Estimates for ideal, clean interfaces

## NbRh3 (110) [Pm-3m]/InGaP2 (100) [P-4m2] [zincblende (110)] junction
surrogate r2SCAN+rVV10 results
remark: this method failed a lab check: work of separation
interfacial work of separation: 3.91 J/m²

## KDyS2 (0001) [R-3m]/InP (111)B [F-43m] junction
surrogate r2SCAN+rVV10 results
interfacial work of separation: 0.56 J/m²

## TlBiTe2 (10-14) [R-3m]/TeO3 (10-11) [R-3c] junction
surrogate r2SCAN+rVV10 results
interfacial work of separation: 1.37 J/m²

## Co2MnGe (111) [Fm-3m]/SnO2 (110) [P4_2/mnm] junction
surrogate r2SCAN+rVV10 results
remark: this method failed a lab check: work of separation
interfacial work of separation: 1.95 J/m²